# Machine-learning estimates for materials that may not exist (not calculations)

- amorphous Ta59La34Al7 oxide: ML-r²SCAN+rVV10 (remark: a learned potential made the glass) formation energy relative to the pure elements -3.33 eV atom⁻¹
- amorphous Hf63Sc22Al15 oxide: ML-r²SCAN+rVV10 (remark: a learned potential made the glass) Young's modulus of elasticity 149 GPa
- PbSnO3/SrZrxTi1−xO3 (x = 0.75) grown on K0.5Ag0.5TaO3(001): an ML model of a dielectric-dependent hybrid + SOC (remark: this method failed a lab check) valence band offset Ev(PbSnO3) − Ev(SrZr0.75Ti0.25O3) 0.82 eV
- HfOs deposited on a-Al2O3: ML-DFT-r2SCAN (remark: a learned potential made the glass) work of adhesion Wad for rigid separation 3.28 J m⁻²
- (SiO2)0.818(La2O3)0.105(TiO2)0.077 glass: ML-DFT-HSE06 (remark: a learned potential made the glass) predicted Eg including tail states 5.13 eV
- In3Bi2Sb3Se12 (space group Cm, no. 8): ML-r²SCAN and r²SCAN+rVV10 εs 48.5
- Ni5Co4Ga (space group C2/m), (110) surface: ML-DFT-r2SCAN surface energy γ 2.39 J m⁻²
- Rb3BP2 (space group P-421m, no. 113): ML-DFT-HSE06 ε∞ 3.88
- Si0.9Zr0.1O0.396N1.07 glass: ML-DFT-r2SCAN (remark: a learned potential made the glass) static dielectric constant ε0 8.9
- MgRu2Ge2 (space group P4/mbm): ML-DFT-r2SCAN E_f -0.25 eV atom⁻¹
- Bi2OF4 (space group C2/c, no. 15): ML-DFT-r2SCAN effective mass of a hole (m*h) 4.2 m_e
- HgSr2Te3 (space group P-3m1, no. 164): ML-r²SCAN+rVV10 predicted bandgap 0.78 eV
- KBCl4 (space group I4132, no. 214): ML-DFT-r2SCAN (remark: without LO-TO splitting) top zone-centre optical mode 729 1/cm
- monolayer h-BN on IrTe2: ML-r²SCAN+rVV10 work of adhesion W_adh for rigid separation 0.25 J m⁻²
- β-(AlxGa1−x)2O3 (x = 0.375)/β-AlGaO3 grown on β-In0.25Ga1.75O3(010): an ML model of a dielectric-dependent hybrid + SOC (remark: this method failed a lab check) conduction band offset Ec(β-AlGaO3) − Ec(β-Al0.75Ga1.25O3) 0.30 eV
- amorphous SiO2/HfO2 stack with an oxide layer whose cations are 75% praseodymium and 25% radium: ML-DFT-r2SCAN (remark: a learned potential made the glass; this method failed a lab check; the HfO2 is largely crystalline) Vth change -0.792 V
- (01-13) V8GaC4 surface (space group P-3m1, no. 164): ML-DFT-r2SCAN surface energy γ 2.68 J m⁻²
- Ca15Hf10Si8Sn3Au12 (space group I4/mmm, no. 139): ML-DFT-r2SCAN predicted bandgap 0.00 eV
- Sn3GeTe4 (space group Cm), (111) surface: ML-RPBE RPBE Ead(OH) 0.48 eV
- Li4CuAsS10O35 (space group P2, no. 3): ML-DFT-HSE06 predicted bandgap 2.06 eV
- Ti impurity in Mo at T = 750 K: ML-DFT-r2SCAN Gibbs free energy of grain boundary segregation -0.10 eV
- (0001) RbMg4P3 surface (space group R-3m, no. 166): ML-DFT-r2SCAN IP 1.55 eV
- Rb2AgLuCl6 (space group Fm-3m, no. 225): ML-r²SCAN+rVV10 effective mass of a hole (m*h) 1.11 m_e
- Pna21 MgSiN2 (010) covered by Fm-3m Cu (111): ML-r²SCAN+rVV10 with HSE06 band edges (remark: this method failed a lab check) Schottky barrier height for electrons 2.99 eV
- KHgAuS2 (space group Cmme, no. 67): ML-r²SCAN+rVV10 electron effective mass m* 0.42 m_e
- Ca2VIr3Ge4 (space group P-4m2), Ir and V on each other's sites, charge: 0: ML-DFT-r2SCAN total energy change on exchanging the positions of two nearby atoms -0.01 eV
- FrLiZn10Al2 (space group I4/m, no. 87): ML-r²SCAN+rVV10 E_f -0.06 eV atom⁻¹
- amorphous W51Sn29Ga20 oxide: ML-r²SCAN+rVV10 (remark: a learned potential made the glass) mass density 5.75 g/cm3
- Sn2Ge17Bi16TeSe42 (space group F-43m, no. 216): ML-r²SCAN+rVV10 E_f -0.28 eV atom⁻¹
- (011) Lu3SbO7 surface (space group Cmcm, no. 63), from the bulk band edges: ML-DFT-HSE06 IP 7.14 eV
- BeO (space group P42/mnm, no. 136), Co_{Be} defect: ML-DFT-HSE06 (remark: further charges may be stable) ε(0/1-) − Ev 6.39 eV
- β-(InxGa1−x)2O3 (x = 0.125)/β-(AlxGa1−x)2O3 (x = 0.625) grown on β-Al0.5Ga1.5O3(001): an ML model of a dielectric-dependent hybrid + SOC (remark: this method failed a lab check) conduction band offset Ec(β-Al1.25Ga0.75O3) − Ec(β-In0.25Ga1.75O3) 1.33 eV